Estimated by a model fitted to DFT

ML-HSE06 gives one Re atom in place of a host Mo atom and B at a site normally held by Mo on neighbouring sites in bulk 2H-MoS2 (remark: shallow levels aren't counted) a ε(0/-1) referenced to the valence band edge of 0.22 eV.
ML-predicted HSE06 gives substitutional Cu on the B site as a nearest neighbour of substitutional N on the B site in cubic BN an energy gain upon Cu_B(-2) + N_B(0) → Cu_B–N_B(-2) of 0.72 eV.
ML-predicted HSE06 predicts that fluorine on the oxygen site beside substitutional silver on the hafnium sublattice in polar orthorhombic HfO2 (remark: shallow levels aren't counted) has a ε(0/-1) above the valence band maximum of 1.42 eV.
ML-HSE06 gives the Al_Si-Zr_Si complex in HfSiO4 (I41/amd) (remark: shallow levels aren't counted) a +1/0 level, VBM-referenced of 0.36 eV.
surrogate r2SCAN predicts that I on the O site paired with a O vacancy carrying total charge +3 in Al2O3 (C2/m) (θ-phase) has a diffusion barrier of 3.19 eV.
ML-r2SCAN gives Ni substituting Si and migrating via a Si vacancy, q = +2 in SiC (P63mc) (4H) a diffusion barrier of 5.1 eV.
ML-HSE06 gives Pt occupying one Si site immediately neighbouring substitutional W on the Si site in silicon a binding energy of the 0 complex of 1.47 eV.
estimated HSE06 gives a Ba_Zr substitution next to germanium replacing a zirconium atom in monoclinic ZrO2 (P21/c) an energy lowering upon pairing, Ba_Zr(-2) + Ge_Zr(0) → Ba_Zr–Ge_Zr(-2) of 0.92 eV.
ML-estimated HSE06 gives interstitial cobalt next to a nitrogen interstitial in crystalline InGaZnO4, with Ga and Zn ordered in rows a binding energy (positive if they attract) (Co_i(+1) + N_i(-1) → Co_i–N_i(0)) of 1.09 eV.
ML-predicted HSE06 predicts that Mg on In's site next to Nb on In's site in bixbyite In2O3 (Ia-3) (remark: shallow levels aren't counted) has a depth of the +2/+1 level below the CBM of 2.46 eV.
ML-HSE06 predicts that As on Zr's site next to Ta on Hf's site in HfZrO4 (Pc) (an ordered alloy) (remark: shallow levels aren't counted) has an energy of the -2/-3 transition above the valence band top of 4.96 eV.
ML-predicted HSE06 gives Ga atom at an interstitial site in the -1 charge state in zinc-blende ZnS a long-range migration barrier of 0.98 eV.